Estimated by a model fitted to DFT

Li(110) [Im-3m]/ZrGe(010) [Pnma] interface by ML-predicted r2SCAN+rVV10 -> work of separation 1.75 J/m2
AgIn5Se8(001) [P-42m]/BaSiO3(001) [P2_12_12_1] interface by ML-predicted r2SCAN+rVV10 -> work of separation 0.44 J/m2
TiRe(100) [Pm-3m]/InOF(100) [Fddd] interface by ML-predicted r2SCAN+rVV10 (remark: this method failed a lab check: work of separation) -> work of separation 2.95 J/m2
Fm-3m Ir(100) on I-42d AgInS2(110) by ML-predicted r2SCAN+rVV10 (remark: this method failed a lab check: work of separation) -> work of separation 2.76 J/m2
PrOBr(001) [P4/nmm]/BaTiO3(110) [P4mm] interface by ML-predicted r2SCAN+rVV10 -> work of separation 0.57 J/m2
Ta2C(01-11) [P-3m1]/MnPt(101) [P4/mmm] interface by ML-predicted r2SCAN+rVV10 -> work of separation 3.69 J/m2
Cu2ZnSiS4(010) [Pmn2_1]/La2O2Se(0001) [P-3m1] interface by ML-predicted r2SCAN+rVV10 -> work of separation 0.58 J/m2
P3121 Te(10-10) on P63/mmc Al5C3N(0001) by ML-predicted r2SCAN+rVV10 -> work of separation 0.43 J/m2